Estimates for ideal, clean interfaces

formula, method, remark, W_sep [J/m^2]
MnIr (110) on Mo (100), surrogate r²SCAN+rVV10, -, 4.6
BaPd (010) on Ni2B (110), surrogate r²SCAN+rVV10, -, 1.7
Pmmn Cu3Sn(100) on Pnma LaGaO3(110), surrogate r²SCAN+rVV10, this method failed a lab check: work of separation, 0.8
Fm-3m VH2(111) on Fm-3m SrCl2(111), surrogate r²SCAN+rVV10, this method failed a lab check: work of separation, 0.3
P-62m TaN(10-11) on Fm-3m LaN(100), surrogate r²SCAN+rVV10, this method failed a lab check: work of separation, 1.9
Cu3Au(111) on Sc-ended ScB2(0001) (aluminium diboride structure), surrogate r²SCAN+rVV10, "this method has passed no lab check, and failed one on pairs that react", 3.4
CuAlS2 (101) on ZnGeP2 (101), surrogate r²SCAN+rVV10, -, 1.3
W5Si3 (110) on ZrC (100), surrogate r²SCAN+rVV10, -, 3.8
Pbam Ru5Si3(010) on Fd-3m LaRh2(100), surrogate r²SCAN+rVV10, -, 3.9
TiB (210) on TiSb2 (101), surrogate r²SCAN+rVV10, -, 2.6
P63/mmc Mg(0001) on R-3c NdAlO3(0001), surrogate r²SCAN+rVV10, this method failed a lab check: work of separation, 0.9
I-42d CuGaS2(101) on Fm-3m CdF2(110), surrogate r²SCAN+rVV10, -, 1.1